# A fitted model's guesses for known or invented materials (not simulated directly)

non-crystalline SiLaON (19.1 at.% Si, 17.7 at.% La, 60 at.% O and 3.2 at.% N) was studied in ML-r2SCAN meta-GGA (remark: a learned potential made the glass), where its energy of formation per atom equals -3.25 eV/atom.
Within ML-r2SCAN+D3, non-crystalline Ga-Te-Ge-As (38 at.% Te, 17 at.% Ge and 6 at.% As, balance Ga) (remark: a learned potential made the glass) is found to have an energy of formation per atom of -0.21 eV/atom.
Within ML-r2SCAN+D3, non-crystalline Sb-Te-Se (32 at.% Te and 22 at.% Se, balance Sb) (remark: a learned potential made the glass) is found to have an energy of formation per atom of -0.06 eV/atom.
Within ML-r2SCAN meta-GGA, non-crystalline SiMgON (21.3 at.% Si, 21.3 at.% Mg, 44.8 at.% O and 12.6 at.% N) (remark: a learned potential made the glass) is found to have an energy of formation per atom of -2.48 eV/atom.
non-crystalline silicon aluminum tantalum oxide (Si$_{0.49}$Al$_{0.32}$Ta$_{0.19}$O$_{1.935}$) was studied in ML-r2SCAN meta-GGA (remark: a learned potential made the glass), where its energy of formation per atom equals -2.96 eV/atom.
Within ML-r2SCAN+D3, non-crystalline Te-As-Ge (41 at.% As and 3 at.% Ge, balance Te) (remark: a learned potential made the glass) is found to have an energy of formation per atom of 0.12 eV/atom.
amorphous Si9Te13As78 was studied in ML-r2SCAN+D3 (remark: a learned potential made the glass), where its energy of formation per atom equals 0.05 eV/atom.
Within ML-r2SCAN+D3, amorphous As24Sb12Si10Te44Se10 (remark: a learned potential made the glass) is found to have an energy of formation per atom of 0.02 eV/atom.
non-crystalline SiMgON (21.1 at.% Si, 19.4 at.% Mg, 55.3 at.% O and 4.2 at.% N) was studied in ML-r2SCAN meta-GGA (remark: a learned potential made the glass), where its energy of formation per atom equals -2.78 eV/atom.
Within ML-r2SCAN+D3, non-crystalline Te-Sb-Ge-S-Si (24 at.% Sb, 20 at.% Ge, 19 at.% S and 4 at.% Si, balance Te) (remark: a learned potential made the glass) is found to have an energy of formation per atom of -0.06 eV/atom.
amorphous Ge39Ga10Se51 was studied in ML-r2SCAN+D3 (remark: a learned potential made the glass), where its energy of formation per atom equals -0.22 eV/atom.
Within ML-r2SCAN+D3, non-crystalline Se-Ge-Te (30 at.% Ge and 15 at.% Te, balance Se) (remark: a learned potential made the glass) is found to have an energy of formation per atom of -0.12 eV/atom.
amorphous As57Se22S21 was studied in ML-r2SCAN+D3 (remark: a learned potential made the glass), where its energy of formation per atom equals 0.01 eV/atom.
Within ML-r2SCAN meta-GGA, amorphous Ga89Al11 oxide (remark: a learned potential made the glass) is found to have an energy of formation per atom of -2.34 eV/atom.
amorphous As10Sb4S86 was studied in ML-r2SCAN+D3 (remark: a learned potential made the glass), where its energy of formation per atom equals 0.02 eV/atom.
amorphous Sb22Ge7Te56Se15 was studied in ML-r2SCAN+D3 (remark: a learned potential made the glass), where its energy of formation per atom equals -0.01 eV/atom.